Properties predicted by machine learning for real and hypothetical materials (not simulated directly):

[ML-HSE06 with spin–orbit coupling] ZnxCd1−xS (x = 0.1875)/In0.6875Al0.3125As0.625P0.375 heterojunction, (001) orientation, at the in-plane lattice constant of GaAs (remark: this method failed a lab check): hole barrier from the first layer into the second = -1.27 eV
[ML-r2SCAN+rVV10] Mg(ClO3)2·2H2O (P2_1/c, No. 14): hole mass = 8.1 m_e
[ML-r2SCAN+U] Mn5Cu2SiO12 (Pbam) (remark: without LO-TO splitting): highest zone-center phonon = 835 cm-1
[ML-DD-RSH-CAM] ScAlSiO5 (Pnnm, No. 58), O vacancy (remark: further charges may be stable): transition level above valence band (+1/0) = 5.50 eV
[ML-DFT (r2SCAN)] LaCoP2 (P4/nmm, No. 129): resistivity at 300 K = 40.7 μΩ cm
[ML-r2SCAN with HSE06 band edges] Zn2AlO2N (Cmc2_1, No. 36), substitutional P impurity at the N site (remark: further charges may be stable): transition level above valence band (+1/0) = 1.12 eV
[ML-DFT (r2SCAN)] (10-2)-oriented Ta7Al8PO32 surface (C2/m, No. 12), from the bulk band edges: ionization potential = 7.83 eV
[ML-r2SCAN+rVV10] Pb(111) on top of VB(111) (remark: this method failed a lab check): work of separation = 1.79 J/m²
[ML-HSE06 on a learned potential's paths] Zn2GeO4 (P4_322, No. 95), migration of the Zn interstitial, ion charge: 2, path: the easiest: migration barrier = 0.24 eV
[ML-hybrid DFT (HSE06)] In3B3H10O4 (Imm2, No. 44): estimated band gap = 3.70 eV
[ML-r2SCAN+rVV10] (001)-oriented Pa2Au surface (I4/mcm, No. 140): surface energy = 1.88 J/m2
[ML-r2SCAN with HSE06 band edges] ZrRu2 on c-BN(110) (remark: this method failed a lab check): electron barrier = 2.90 eV
[ML-DFT (r2SCAN)] NaZnSnSr (P2_12_12_1, No. 19), temperature: 300: mean lattice thermal conductivity with one isotope of each element at 300 K by the Boltzmann equation in r2SCAN = 0.93 W/(m K)
[ML-DFT (r2SCAN)] BaCuAgSnF8 (P2/m, No. 10): hole mass = 13.6 m_e
[ML-r2SCAN+rVV10] S51Te49 glass (remark: a learned potential made the glass): density = 4.30 g/cm³
[ML-DFT (r2SCAN)] Mo2N3 (Cm), neutral N vacancy, N-rich: formation energy = 1.65 eV
[ML-r2SCAN, quasi-harmonic to first order] NiBeGe (C2/m, No. 12): mean linear thermal expansion at 300 K by r2SCAN = 12.2 10⁻⁶/K
[ML-DFT (r2SCAN)] (111)-oriented RbCr3O5 surface (C2/m, No. 12): ionization potential = 3.11 eV
[an ML model of the study of a defect (r2SCAN, against HSE06's band edges)] Cu4Si4As4SeS3 (Cm), interstitial B (remark: further charges may be stable): defect's formation energy in mid-gap, under the growth that favours it = 3.45 eV
[ML-HSE06 with spin–orbit coupling] In0.1875Al0.125Ga0.6875Sb/In0.0625Al0.4375Ga0.5Sb heterojunction, (001) orientation, at the in-plane lattice constant of AlSb (remark: this method failed a lab check): electron barrier from the first layer into the second = 0.34 eV
[ML-r2SCAN+U] BaVOF4 (Fdd2, No. 43) (remark: without LO-TO splitting): highest zone-center phonon = 977 cm-1
[ML-r2SCAN+rVV10] NbSn14Bi7Se22 (Pmm2) (remark: without LO-TO splitting): highest zone-center phonon = 184 cm-1
[ML-hybrid DFT (HSE06)] CsLiNbCl6 (P-31c, No. 163): estimated band gap = 1.76 eV
[ML-hybrid DFT (HSE06)] (0001)-oriented BaPo(BO3)2 surface (R-3, No. 148), from the bulk band edges: ionization potential = 4.77 eV
[ML-DFT (r2SCAN)] (100)-oriented ZrRh surface (Pnma, No. 62): work function = 3.48 eV
[ML-DFT (r2SCAN)] boron in aluminum at 500 K: free energy of segregation to grain boundaries = -0.84 eV
[ML-RPBE] ReSi17N24 (Pm), (001) surface: adsorption energy of N by RPBE = 0.92 eV
[ML-r2SCAN+rVV10] Al40Sb33Te27 glass (remark: a learned potential made the glass): formation energy = -0.22 eV/atom
[ML-DFT (r2SCAN)] CaY2C6 (I4/mmm, No. 139): estimated band gap = 0.00 eV
[ML-DFT (r2SCAN)] Y3Cu11 (R-3, No. 148): plasma frequency = 3.40 eV
[ML-hybrid DFT (HSE06)] Sr4SbAsO (I4mm, No. 107), substitutional Te impurity at the Sb site (remark: further charges may be stable): transition level above valence band (+1/0) = 1.73 eV
[ML-DFT (r2SCAN)] Hf3HgN (Cmcm), (010) surface: work function = 4.42 eV